1. BaBi2V2O9 (Cmc21, no. 36): ML-DFT-r2SCAN maximum longitudinal piezoelectric coefficient e_33* 2.9 C/m²
2. Mg2SnGeSb4 (I-4, no. 82): ML-r2SCAN+rVV10 and r2SCAN maximum longitudinal piezoelectric coefficient e_33* 0.0 C/m²
3. Ge10H24BrTa2NaO5 (C2, no. 5): ML-r2SCAN+rVV10 and r2SCAN maximum longitudinal piezoelectric coefficient e_33* 0.2 C/m²
4. MgBr2TiO6 (R3, no. 146): ML-DFT-r2SCAN maximum longitudinal piezoelectric coefficient e_33* 1.0 C/m²
5. Al9Bi2Sb9 (R3m, no. 160): ML-r2SCAN+rVV10 and r2SCAN maximum longitudinal piezoelectric coefficient e_33* 0.1 C/m²
6. K5La4Sn4O16F (I-4, no. 82): ML-DFT-r2SCAN maximum longitudinal piezoelectric coefficient e_33* 0.1 C/m²
7. YV(P2O7)2 (P1, no. 1): ML-r2SCAN+U and HSE06 maximum longitudinal piezoelectric coefficient e_33* 0.5 C/m²
8. Rb2Ga4AgSb3As2 (P-4m2, no. 115): ML-r2SCAN+rVV10 and r2SCAN maximum longitudinal piezoelectric coefficient e_33* 0.1 C/m²
9. Sr7Mg14Al13C3N30 (Pm): ML-DFT-r2SCAN maximum longitudinal piezoelectric coefficient e_33* 0.7 C/m²
10. RhOF (Pmn21, no. 31): ML-DFT-r2SCAN maximum longitudinal piezoelectric coefficient e_33* 0.5 C/m²
11. Sm2Lu2Ti3O12 (P2, no. 3): ML-DFT-r2SCAN maximum longitudinal piezoelectric coefficient e_33* 2.0 C/m²
12. AgC6N2H4OCl (Ima2): ML-r2SCAN+rVV10 and r2SCAN maximum longitudinal piezoelectric coefficient e_33* 0.2 C/m²
13. AgBe2AlSe4 (I-42m, no. 121): ML-r2SCAN+rVV10 and r2SCAN maximum longitudinal piezoelectric coefficient e_33* 0.1 C/m²
14. CuZn6N2H4SCl (Ima2): ML-r2SCAN+rVV10 and r2SCAN maximum longitudinal piezoelectric coefficient e_33* 0.3 C/m²
15. Na3Mg6Ga3Se4S8 (P1, no. 1): ML-r2SCAN+rVV10 and r2SCAN maximum longitudinal piezoelectric coefficient e_33* 0.3 C/m²
16. VOCl3 (P-421m): ML-r2SCAN+rVV10 and r2SCAN maximum longitudinal piezoelectric coefficient e_33* 0.0 C/m²
17. SrMg3Hf4O12 (Pm): ML-DFT-r2SCAN maximum longitudinal piezoelectric coefficient e_33* 0.6 C/m²
18. AgGaSSe (I212121): ML-r2SCAN+rVV10 and r2SCAN maximum longitudinal piezoelectric coefficient e_33* 0.3 C/m²
19. Tl3LaS3 (R3m, no. 160): ML-r2SCAN+rVV10 and r2SCAN maximum longitudinal piezoelectric coefficient e_33* 0.6 C/m²
20. Zn5TeSe4 (P3m1, no. 156): ML-r2SCAN+rVV10 and r2SCAN maximum longitudinal piezoelectric coefficient e_33* 0.1 C/m²
21. SnC (F-43m): ML-DFT-r2SCAN maximum longitudinal piezoelectric coefficient e_33* 0.1 C/m²
22. LaTeO4 (C2, no. 5): ML-DFT-r2SCAN maximum longitudinal piezoelectric coefficient e_33* 1.0 C/m²
23. TaIn2Ag5MoO9 (Pmn21, no. 31): ML-r2SCAN+U and HSE06 maximum longitudinal piezoelectric coefficient e_33* 0.2 C/m²
24. KZnSeF (P63mc, no. 186): ML-DFT-r2SCAN maximum longitudinal piezoelectric coefficient e_33* 0.3 C/m²
25. Ca4Ga6O13 (I-43m, no. 217): ML-DFT-r2SCAN maximum longitudinal piezoelectric coefficient e_33* 0.3 C/m²
26. SnSrPdF6 (Aea2, no. 41): ML-DFT-r2SCAN maximum longitudinal piezoelectric coefficient e_33* 0.3 C/m²
27. Si7GeC8 (P21): ML-DFT-r2SCAN maximum longitudinal piezoelectric coefficient e_33* 0.1 C/m²
28. Sr3LaMnTaO8 (Amm2): ML-r2SCAN+U and HSE06 maximum longitudinal piezoelectric coefficient e_33* 0.6 C/m²
29. Mg2AlVO6 (R3, no. 146): ML-DFT-r2SCAN maximum longitudinal piezoelectric coefficient e_33* 2.9 C/m²
30. Ti2Cu5PO10 (R3): ML-r2SCAN+U and HSE06 maximum longitudinal piezoelectric coefficient e_33* 1.5 C/m²
31. PbCr(SeO3)2 (Cmc21): ML-r2SCAN+U and HSE06 maximum longitudinal piezoelectric coefficient e_33* 1.2 C/m²
32. InSnAcF6 (I-4, no. 82): ML-r2SCAN+U+rVV10 and HSE06 maximum longitudinal piezoelectric coefficient e_33* 0.8 C/m²